Surrogate-model predictions

P-6m2 MoP(10-11) on P6/mmm NbAu2(10-10)
functional: surrogate r2SCAN+rVV10
work of separation W_sep: 4.28 J/m²

HfSi(210) (Pnma)/Cr₃C₂(001) (Pnma) stack
functional: surrogate r2SCAN+rVV10
work of separation W_sep: 3.73 J/m²

TiAl(110) (P4/mmm)/Ca(110) (Fm-3m) stack
functional: surrogate r2SCAN+rVV10
work of separation W_sep: 1.43 J/m²

Er(0001) (P6₃/mmc)/KF(100) (Fm-3m) stack
functional: surrogate r2SCAN+rVV10
remark: this method failed a lab check: work of separation
work of separation W_sep: 0.4 J/m²

CrO₂(110) (P4₂/mnm)/VNi₃(101) (I4/mmm) stack
functional: surrogate r2SCAN+rVV10
work of separation W_sep: 3.98 J/m²

NiB(110) (Cmcm)/Sr₄As₂O(001) (I4/mmm) stack
functional: surrogate r2SCAN+rVV10
remark: this method failed a lab check: work of separation
work of separation W_sep: 1.43 J/m²

VB₂(10-11) (P6/mmm)/Zr(10-10) (P6₃/mmc) stack
functional: surrogate r2SCAN+rVV10
work of separation W_sep: 4.28 J/m²

Na₂Se(111) (Fm-3m)/BiTaO₄(010) (Pnna) stack
functional: surrogate r2SCAN+rVV10
work of separation W_sep: 0.88 J/m²

CeO₂(111) (Fm-3m)/ScVO₄(101) (I4₁/amd) stack
functional: surrogate r2SCAN+rVV10
work of separation W_sep: 1.22 J/m²

CaAg(001) (Cmcm)/Ru₅Si₃(110) (Pbam) stack
functional: surrogate r2SCAN+rVV10
work of separation W_sep: 2.76 J/m²

NbPd₃(112) (I4/mmm)/Bi₂O₂Se(112) (I4/mmm) stack
functional: surrogate r2SCAN+rVV10
remark: this method failed a lab check: work of separation
work of separation W_sep: 1.89 J/m²

Sb₂Te(0001) (P-3m1)/Sr(0001) (P6₃/mmc) stack
functional: surrogate r2SCAN+rVV10
work of separation W_sep: 1.59 J/m²

PrPt₂(110) (Fd-3m)/SnO(001) (P4/nmm) stack
functional: surrogate r2SCAN+rVV10
remark: this method failed a lab check: work of separation
work of separation W_sep: 1.3 J/m²

Ca₃VN₃(010) (Cmcm)/Ga₂O₃(0001) (R-3c) stack
functional: surrogate r2SCAN+rVV10
work of separation W_sep: 2.41 J/m²

NbGa₃(112) (I4/mmm)/ZrSiSe(001) (P4/nmm) stack
functional: surrogate r2SCAN+rVV10
work of separation W_sep: 1.08 J/m²

C2/m Ni3Sn4(100) on Cmcm YGe3(001)
functional: surrogate r2SCAN+rVV10
work of separation W_sep: 2.4 J/m²

Fm-3m AgBr(100) on P21/m Bi2In4S9(100)
functional: surrogate r2SCAN+rVV10
work of separation W_sep: 0.38 J/m²

V₂AlC(0001) (P6₃/mmc)/KErTe₂(10-14) (R-3m) stack
functional: surrogate r2SCAN+rVV10
remark: this method failed a lab check: work of separation
work of separation W_sep: 1.81 J/m²

BiI₃(0001) (R-3)/Sm₂O₂S(0001) (P-3m1) stack
functional: surrogate r2SCAN+rVV10
work of separation W_sep: 0.34 J/m²

CuAl(11-2) (C2/m)/BaBiO₃(10-1) (C2/m) stack
functional: surrogate r2SCAN+rVV10
remark: this method failed a lab check: work of separation
work of separation W_sep: 2.85 J/m²

P-6m2 WC(10-10) on Cmcm YSi(010)
functional: surrogate r2SCAN+rVV10
work of separation W_sep: 3 J/m²

TiSi(110) (Pnma)/GaP(100) (F-43m) stack
functional: surrogate r2SCAN+rVV10
remark: this method failed a lab check: work of separation
work of separation W_sep: 2.02 J/m²

Ni(111) (Fm-3m)/HgIn(11-20) (R-3m) stack
functional: surrogate r2SCAN+rVV10
work of separation W_sep: 2.47 J/m²

CoSi₂(111) (Fm-3m)/Si₂CN₄(100) (Aea2) stack
functional: surrogate r2SCAN+rVV10
remark: this method failed a lab check: work of separation
work of separation W_sep: 1.32 J/m²